Approximate values from a learned model for real and hypothetical materials

At the ML-PBEsol level, Ta2VSi6 in C222 shows a formation energy per atom of -0.52 eV/atom.